Approximate values from a learned model for materials that may not exist (not calculations).

Compound & Symmetry & Theory & Remark & Result \\
\hline
As$_2$Be$_2$O$_7$ (111) surface & P$\bar{1}$ & ML-DFT (r2SCAN) & - & specific surface energy 0.81 J m-2 \\
CaEuO$_6$Zr$_2$ & P4/mmm & ML-hybrid DFT (HSE06) & - & formation enthalpy -3.39 eV atom⁻¹ \\
LuO$_4$Rh & P$\bar{1}$ & ML-r2SCAN0 & - & ε$_∞$ 7.84 \\
orthorhombic LiHoCdP2 & Pnma, No. 62 & ML-r2SCANh & - & ε$_∞$ 9.9 \\
Hf2ZnNiS6O24 & R3c & ML-hybrid DFT (HSE06) & - & estimated energy band gap 5.61 eV \\
ordered Cs$_{0.625}$Rb$_{0.375}$F & C2/m & ML-DFT (r2SCAN) & - & static dielectric constant κ 8.4 \\
Cs$_4$O$_5$Te & C2/c & ML-DFT (r2SCAN) & - & formation enthalpy -1.51 eV atom⁻¹ \\
BiGaGeO$_5$ & C2/c & ML-DFT (r2SCAN) & - & r2SCAN high-frequency relative permittivity 4.63 \\
Au$_{11}$In$_5$Na$_6$S$_{16}$ (10$\bar{1}$0) surface & P$\bar{6}$2m & ML-r2SCAN+rVV10 & - & ionization energy 5.21 eV \\
AuK$_3$Sn$_4$ & Pmmn & ML-DFT (r2SCAN) & - & ε$_∞$ 10.5 \\
ordered CoIn$_{0.5}$Ga$_{0.5}$O$_3$ & R3 & ML-r2SCAN+U & - & formation enthalpy -1.58 eV atom⁻¹ \\
AlGe$_2$MgY & C2 & ML-DFT (PBEsol) & - & electrical resistivity at 300 K 48 μΩ cm \\
β-(In$_x$Ga$_{1-x}$)$_2$O$_3$ (x = 0.25)–β-(In$_x$Ga$_{1-x}$)$_2$O$_3$ (x = 0.125) heterointerface (substrate: β-Al$_{0.25}$Ga$_{1.75}$O$_3$(010)) & - & an ML model of a dielectric-dependent hybrid+SOC & this method failed a lab check & VBO (β-In$_{0.5}$Ga$_{1.5}$O$_3$ relative to β-In$_{0.25}$Ga$_{1.75}$O$_3$) 0.08 eV \\
DyOCl & R-3m & ML-DFT (r2SCAN) & - & direction-averaged phonon thermal conductivity of the isotopically pure crystal at 300 K from the Boltzmann transport equation with r2SCAN 10.8 W m-1 K-1 \\
amorphous Ti$_{0.47}$P$_{0.27}$Na$_{0.26}$O$_{1.745}$ & - & ML-r2SCAN+rVV10 & a learned potential made the glass & tensile modulus 66 GPa \\
MgNiPd$_2$ & P4/mmm & ML-DFT (PBEsol) & - & estimated energy band gap 0.00 eV \\